Machine-learning estimates, not calculations

| formula | case | method | kinetic barrier to long-range diffusion [eV] |
|---|---|---|---|
| polar orthorhombic HfO2 | diffusing Pd interstitials, q = +1 | surrogate r2SCAN | 1.78 |